Estimated by a model fitted to DFT

Au(100) on TiIr3(111) was studied in surrogate r²SCAN+rVV10, where its interface separation energy equals 3.27 J m⁻².
a film of Co(0001) on IrO2(101) was studied in surrogate r²SCAN+rVV10 (remark: this method has passed no lab check, and failed one on pairs that react), where its work of interfacial separation per unit area equals 3.27 J m⁻².